Learned estimates of DFT results for materials that may not exist.

* Sr2LuSbO6 (I4/m, #87), neutral Sr vacancy defect, μ_Sr at the Sr-rich limit: ML-r2SCAN E_f 9.67 eV